Crystal	Space group	Method	Interband ε2 (3 eV)
RuPt₄	Ccce	ML-r2SCAN	13.6
W₂ZrMg	P4/mmm	ML-r2SCAN	17.2
Pt6Sr5B2	P-62m	ML-r2SCAN	9.0
Th8MnZn9Co3Ni3Ge16	P4mm	ML-r2SCAN	17.5
Pt₄HgIr₃La₂	P4̄m2	ML-r2SCAN	15.1
Sn₄Pd₆Ba	P6̄m2	ML-r2SCAN	10.1
TiNb3Ge16	Cm	ML-r2SCAN	26.5
Co5SbP	P4/mmm	ML-r2SCAN	13.0
GaPt₂Ba₆	P4₂22	ML-r2SCAN+rVV10	5.28
Sn₅Cu₅Co₃Sc₂Mg₅	F4̄3m	ML-r2SCAN	16.4
PdNiSrAs₂	P4/nmm	ML-r2SCAN	6.09
Ga₃Zn₅Y₂	P4̄m2	ML-r2SCAN	17.3
Ga₂Sr₂Te	P4₂/mnm	ML-r2SCAN	9.2
RhNi₆Cu₉Al₆Y₈	R3	ML-r2SCAN	11.4
Cu₁₅CaKAs₈	R3m	ML-r2SCAN	13.2
In₅BiTe₄	Immm	ML-r2SCAN+rVV10	15.1